- Ta2Rh3Pd3 [Pmmm]: ML-r²SCAN elastic constant C12 194 GPa
- V-Ru-Pd compound V₇Ru₅Pd₄ [#99]: ML-r²SCAN elastic constant C12 136 GPa
- Ba2AlZnAg2Ge8Rh6 [P4/mmm]: ML-r²SCAN elastic constant C12 72 GPa
- Cr₉Ir₄Ta₂V₃Zn₆ [#6]: ML-r²SCAN elastic constant C12 91 GPa
- Pd6GaSn [I-42m]: ML-r²SCAN elastic constant C12 144 GPa
- Hg2LaInO5 [Cmc21]: ML-r²SCAN elastic constant C12 79 GPa
- Sr-Ca-Ga-Au compound Sr₂Ca₁₀Ga₃Au₁₉ [#10]: ML-r²SCAN elastic constant C12 50 GPa
- Ca-Ni-Au compound CaNiAu₄ [#216]: ML-r²SCAN elastic constant C12 97 GPa